{"formula": "FeZrF7", "sg": "P31m", "xc": "ML-r2SCAN+U+rVV10", "hole mass [m_e]": 10.8}
{"formula": "C₄Au₆Cl₄N₂Te", "sg": "#1", "xc": "ML-r2SCAN+rVV10", "hole mass [m_e]": 0.79}
{"formula": "BaFe2O(AlO3)2", "sg": "R32", "xc": "ML-r2SCAN+U", "hole mass [m_e]": 11.0}
{"formula": "LaZr₂F₁₁", "sg": "#72", "xc": "ML-r2SCAN meta-GGA", "hole mass [m_e]": 11.0}
{"formula": "Cu₂PdF₈", "sg": "#12", "xc": "ML-r2SCAN meta-GGA", "hole mass [m_e]": 6.5}
{"formula": "KGdP₄O₁₂", "sg": "#15", "xc": "ML-r2SCAN meta-GGA", "hole mass [m_e]": 15.1}
{"formula": "TlCu(SO4)(OH)", "sg": "P21/m", "xc": "ML-r2SCAN+rVV10", "hole mass [m_e]": 6.0}
{"formula": "SeN₇Br₂", "sg": "#62", "xc": "ML-r2SCAN+rVV10", "hole mass [m_e]": 4.4}
{"formula": "HoCr₂O₅", "sg": "#14", "xc": "ML-r2SCAN+U", "hole mass [m_e]": 7.1}
{"formula": "Ti3O5(TeO3)", "sg": "P-1", "xc": "ML-r2SCAN meta-GGA", "hole mass [m_e]": 3.20}
{"formula": "Cs₄U₃NpS₁₂", "sg": "#229", "xc": "ML-r2SCAN+rVV10", "hole mass [m_e]": 0.87}
{"formula": "GdTh₂Sc₃Bi₂O₁₆", "sg": "#4", "xc": "ML-r2SCAN+U", "hole mass [m_e]": 3.9}
{"formula": "Ca₂GdRuO₆", "sg": "#12", "xc": "ML-r2SCAN+rVV10, without spin-orbit coupling, averaged at 300 K, over all directions", "mean hole mass [mₑ]": 3.4}
{"formula": "Ba₂Al₂GeO₃", "sg": "#155", "xc": "ML-r2SCAN meta-GGA", "hole mass [m_e]": 0.77}
{"formula": "C₂₀H₃₆Cl₂FeCr₁₂O₈", "sg": "#2", "xc": "ML-r2SCAN+rVV10", "hole mass [m_e]": 36}
{"formula": "K₂OPt₂S₄", "sg": "#69", "xc": "ML-r2SCAN+rVV10", "hole mass [m_e]": 1.33}
{"formula": "KCa₂Ta₃O₁₀", "sg": "#123", "xc": "ML-r2SCAN meta-GGA", "hole mass [m_e]": 3.11}
{"formula": "Si20NiH14Br10O", "sg": "C2", "xc": "ML-r2SCAN+rVV10", "hole mass [m_e]": 3.07}
{"formula": "C₂H₆P₈O₃Pb", "sg": "#14", "xc": "ML-r2SCAN+rVV10", "hole mass [m_e]": 1.81}
{"formula": "Ga₁₂Fe₃Se₇S₁₅", "sg": "#2", "xc": "ML-r2SCAN+rVV10", "hole mass [m_e]": 11.3}
{"formula": "CsKBaCl₄", "sg": "#11", "xc": "ML-r2SCAN+rVV10", "hole mass [m_e]": 2.35}
{"formula": "KGa₃S₅", "sg": "#14", "xc": "ML-r2SCAN+rVV10", "hole mass [m_e]": 2.67}
{"formula": "MgIn₃AsTe₄", "sg": "#4", "xc": "ML-r2SCAN+rVV10", "hole mass [m_e]": 0.69}
{"formula": "Zn6Au(CN2)2N3", "sg": "P21212", "xc": "ML-r2SCAN meta-GGA", "hole mass [m_e]": 1.48}